ML estimates (not calculations)

With ML-r2SCAN+rVV10, we obtain for Al0.88Si0.12O1.21N0.23 glass (remark: a learned potential made the glass) a formation energy of -2.85 eV/atom. Calculations on a neutral O vacancy in Sr2CrWO8 (I-4) (O-rich) with ML-r2SCAN yield a formation energy of 3.79 eV. With ML-r2SCAN on a learned potential's paths, we obtain for O migration by the vacancy mechanism in Y5ON4 (Immm) (path: the easiest) a migration barrier of 3.14 eV. With ML-r2SCAN+rVV10, we obtain for Ta(110) on C-ended WC(0001) (tungsten carbide structure) (remark: this method failed a lab check) a work of separation of 6.59 J/m². Calculations on CuCdAuSiTe4 (I-4) with ML-r2SCAN+rVV10 yield a mean lattice thermal conductivity with one isotope of each element at 300 K by the Boltzmann equation in r2SCAN of 0.57 W/(m K). Calculations on Sr0.5Ca0.5Zr0.75Hf0.25O3/SrSnO3 on SrTiO3(001) with an ML model of a dielectric-dependent hybrid + spin-orbit coupling (remark: this method failed a lab check) yield a hole barrier from the first layer into the second of 0.33 eV. Calculations on a (001)-oriented surface of triclinic Hf3Zr3P2Br (P1) with ML-r2SCAN yield a surface energy of 0.86 J/m2. With ML-r2SCAN, we obtain for a (010)-oriented surface of orthorhombic TlGeOF (Pna21) an ionization potential of 5.12 eV. With ML-HSE06, we obtain for tetragonal K2SrHfH8 (I-4) an estimated band gap of 3.62 eV. Calculations on migration of the Sr vacancy in rhombohedral HgSr2Se3 (R-3m) (ion charge: 2, path: the easiest) with ML-HSE06 on a learned potential's paths yield a migration barrier of 0.94 eV. Calculations on Im-3m W(100) on Cmc21 Ge2ON2(100) with ML-r2SCAN+rVV10 with HSE06 band edges (remark: this method failed a lab check) yield an electron barrier of 1.59 eV. With ML-r2SCAN, we obtain for a (010)-oriented surface of orthorhombic CoSbSe (Pmn21) a work function of 4.96 eV.